Machine-learning estimates for known or invented materials (not first-principles results).

Q: What does ML-r2SCAN with HSE06 band edges give for the Gd3Si5/α-Ga2O3(0001) interface (remark: this method failed a lab check; 4f levels left out)?
A: The electron Schottky barrier is 0.11 eV.

Q: What does ML-r2SCAN with HSE06 band edges give for the V3B2/diamond(110) interface (remark: this method failed a lab check)?
A: The electron Schottky barrier is 4.22 eV.

Q: What does ML-r2SCAN with HSE06 band edges give for the NiP/BAs(110) interface (remark: this method failed a lab check)?
A: The electron Schottky barrier is 1.41 eV.

Task: estimate the ML-r2SCAN with HSE06 band edges result for LaC2 on GaN(10-10) (remark: this method failed a lab check).
Answer: electron Schottky barrier 0.92 eV

Q: What does ML-r2SCAN with HSE06 band edges give for the Pd2B/AlGaAs2(001) interface (remark: this method failed a lab check)?
A: The electron Schottky barrier is 0.99 eV.

Q: What does ML-r2SCAN with HSE06 band edges give for Zr2Ni on InGaP2(110) (remark: this method failed a lab check)?
A: The electron Schottky barrier is 0.80 eV.

Task: estimate the ML-r2SCAN with HSE06 band edges result for the LaZn5/ZnO(000-1) interface (remark: this method failed a lab check).
Answer: electron Schottky barrier -0.03 eV

Task: estimate the ML-r2SCAN with HSE06 band edges result for the LaPd3/ZnO(000-1) interface (remark: this method failed a lab check).
Answer: electron Schottky barrier -0.02 eV

Q: What does ML-r2SCAN with HSE06 band edges give for the PdCoO2/6H-SiC(0001) interface (remark: this method failed a lab check)?
A: The electron Schottky barrier is 1.47 eV.

Task: estimate the ML-r2SCAN with HSE06 band edges result for the YH2/GaP(110) interface (remark: this method failed a lab check).
Answer: electron Schottky barrier 1.01 eV

Task: estimate the ML-r2SCAN with HSE06 band edges result for ScAu on O-terminated diamond(001) (remark: this method failed a lab check).
Answer: electron Schottky barrier 3.66 eV

Q: What does ML-r2SCAN with HSE06 band edges give for the Ti2Pd/InGaP2(001) interface (remark: this method failed a lab check)?
A: The electron Schottky barrier is 0.71 eV.

Q: What does ML-r2SCAN with HSE06 band edges give for the TaNi2Ga/F-terminated diamond(110) interface (remark: this method failed a lab check)?
A: The electron Schottky barrier is 0.72 eV.

Task: estimate the ML-r2SCAN with HSE06 band edges result for the Rh3Se8/SiGe(110) interface (remark: this method failed a lab check).
Answer: electron Schottky barrier 0.55 eV

Task: estimate the ML-r2SCAN with HSE06 band edges result for the RhSn2/AlGaN2(000-1) interface (remark: this method failed a lab check).
Answer: electron Schottky barrier 2.63 eV

Task: estimate the ML-r2SCAN with HSE06 band edges result for the AuSn/O-terminated diamond(111) interface (remark: this method failed a lab check).
Answer: electron Schottky barrier 4.10 eV